# Properties predicted by machine learning for possibly hypothetical materials

With ML-HSE06, we obtain for a-Si₁₆Sb₁₄Te₄₉S₂₁ (remark: a learned potential made the glass) a predicted band gap Eg excluding band-tail states of 1.77 eV. Calculations on Ca3SiO (Cccm) with ML-r²SCAN yield an optical dielectric constant calculated with r2SCAN of 13.6.